Machine-learning estimates, not calculations

Fm-3m GeTe(110) on P63/mmc K3Sb(10-10) by surrogate r2SCAN+rVV10 → work of separation W_sep 0.54 J/m²
hexagonal NbN (10-12)/tetragonal SnO2 (101) interface by surrogate r2SCAN+rVV10 (remark: this method failed a lab check: work of separation) → work of separation W_sep 4.78 J/m²
hexagonal AlN (10-10)/orthorhombic Ag2SeO4 (001) interface by surrogate r2SCAN+rVV10 → work of separation W_sep 1.92 J/m²
Al(111) on PbWO4(101) (scheelite structure) by surrogate r2SCAN+rVV10 (remark: this method failed a lab check: a work of adhesion's change between two substrates) → work of separation W_sep 0.72 J/m²
Ce (001) on a spinel-structured ZnGa2O4 (001) substrate by surrogate r2SCAN+rVV10 (remark: this method failed a lab check: a work of adhesion's change between two substrates) → work of separation W_sep 2.18 J/m²
cubic SrMg (111)/cubic CaSe (100) interface by surrogate r2SCAN+rVV10 (remark: this method failed a lab check: work of separation) → work of separation W_sep 0.65 J/m²
cubic TiC (100)/rhombohedral Ti2O3 (11-20) interface by surrogate r2SCAN+rVV10 → work of separation W_sep 2.53 J/m²
hexagonal LaGa2 (10-11)/orthorhombic ZrPtGe (100) interface by surrogate r2SCAN+rVV10 → work of separation W_sep 2.4 J/m²
tetragonal Y2BiO2 (101)/orthorhombic IrGe (011) interface by surrogate r2SCAN+rVV10 → work of separation W_sep 1.51 J/m²
cubic TmMg (100)/orthorhombic BaI2 (001) interface by surrogate r2SCAN+rVV10 (remark: this method failed a lab check: work of separation) → work of separation W_sep 0.78 J/m²
tetragonal HgCdTe2 (100) [zincblende (110)]/tetragonal Ca4As2O (001) interface by surrogate r2SCAN+rVV10 → work of separation W_sep 0.69 J/m²
rhombohedral YOF (0001)/scheelite-type CaWO4 (112) interface by surrogate r2SCAN+rVV10 → work of separation W_sep 0.85 J/m²
tetragonal TmOI (001)/cubic Ba2MgWO6 (110) interface by surrogate r2SCAN+rVV10 → work of separation W_sep 0.32 J/m²
hexagonal HfB2 (10-11)/hexagonal ScB2 (10-11) interface by surrogate r2SCAN+rVV10 → work of separation W_sep 6.09 J/m²
orthorhombic Ag3Sn (021)/cubic ScAl3 (111) interface by surrogate r2SCAN+rVV10 → work of separation W_sep 1.98 J/m²
tetragonal Fe2B (001)/cubic ZrB12 (100) interface by surrogate r2SCAN+rVV10 → work of separation W_sep 4.86 J/m²